Surrogate-model predictions

AlN (aluminium nitride), Al-site Fe complexed with Al-site La (Fe_{Al}–La_{Al}) | surrogate HSE06 | binding energy (positive if they attract) (Fermi level at the valence band's top): 0.05 eV
zinc-blende Si0.5Ge0.5, Ge-site Sn complexed with a Si-site vacancy (Sn_{Ge}–V_{Si}), ordered alloy structure | estimated HSE06 | binding energy (positive if they attract) (Sn_Ge(0) + v_Si(0) → Sn_Ge–v_Si(0)): 0.78 eV
c-indium sesquioxide, In-site Mn complexed with In-site Ti (Mn_{In}–Ti_{In}) | ML-estimated HSE06 (remark: shallow levels aren't counted) | transition level above valence band (+3/+2): 0.26 eV
alpha-quartz silicon dioxide, Si-site Al complexed with Si-site Ba (Al_{Si}–Ba_{Si}) | ML-predicted HSE06 | binding energy (positive if they attract) (between neutral defects): 1.81 eV
CaF2 (calcium difluoride) (space group Fm-3m, no. 225), F-site Te complexed with a F-site vacancy (Te_{F}–V_{F}) | ML-HSE06 (remark: shallow levels aren't counted) | transition level above valence band (+1/0): 3.78 eV
ordered Hf0.5Zr0.5O2 (space group Pc, no. 7), Be interstitial defect complexed with a Cr interstitial defect (Be_{i}–Cr_{i}), ordered alloy structure | ML-predicted HSE06 | binding energy (positive if they attract) (Be_i(-2) + Cr_i(-2) → Be_i–Cr_i(-4)): 0.34 eV
α-Al2O3 (space group R-3c), Zr on Al's site next to interstitial Cu | ML-HSE06 (remark: shallow levels aren't counted) | transition level above valence band (+4/+3): 0.38 eV
InGaZnO4 (space group P2/m), Na on In's site next to Sr on Ga's site, an ordered alloy | ML-predicted HSE06 (remark: shallow levels aren't counted) | transition level above valence band (-1/-2): 1.2 eV